Compound  Symmetry  Case  Method  Remark  Result
amorphous La oxynitride with 8% N  -  -  ML-r²SCAN with HSE06's shift  a learned potential made the glass; this method failed a lab check  estimated Tauc-plot optical bandgap 3.34 eV
a-SiO2/aluminum oxide/a-HfO2 heterostructure  -  -  ML-DFT-r2SCAN  a learned potential made the glass; this method failed a lab check; the HfO2 is largely crystalline  ΔV_th 0.200 V
Mg5Nb6Zn3BiAu  P-4m2  -  ML-DFT-r2SCAN  -  enthalpy of formation -0.10 eV/atom
RuIrO4  I4_1md  neutral V_Ru center, Ru-rich  ML-DFT-r2SCAN  -  formation enthalpy 4.58 eV
GaGeRuO6  P42nm  (100) surface  ML-r²SCAN+U  -  γ_surf 1.31 J/m²
GeCuO2  P2_1/m  -  ML-DFT-HSE06  -  estimated bandgap energy 2.36 eV
LiMgHfNbO6  R3  (0001) facet, from the bulk band edges  ML-DFT-HSE06  -  ionization potential (IP) 7.15 eV
W2Be  I4/mcm  (312) facet  ML-DFT-r2SCAN  -  γ_surf 3.61 J/m²
amorphous Sb14Ga10S76  -  -  ML-r²SCAN+D3  a learned potential made the glass  estimated gap without tail states 1.41 eV
C15H16AgV3O3I  P-1  -  ML-r²SCAN+rVV10  -  electron effective mass m* 16.5 m0
Ca2HfAg3Zn4  P-4m2  -  ML-DFT-r2SCAN  -  plasma energy ħω_p 3.91 eV
RbEr2Cu3Se5  P-1  (010) facet  ML-DFT-r2SCAN  4f levels left out  ionization potential (IP) 3.84 eV